Approximate values from a learned model for real and hypothetical materials (not first-principles results).

ML-DFT-HSE06 run on Ga₃AgAs₂Se₂ [P4̄m2], Ca_Ag center (remark: further charges may be stable) finished: transition level above valence band (+1/0) = 1.0 eV